Estimates for ideal, clean interfaces

Crystal  Method  W_sep [J/m2]
Nb5Si3(110)/NdHg(100) interface  ML-predicted r2SCAN+rVV10  2.99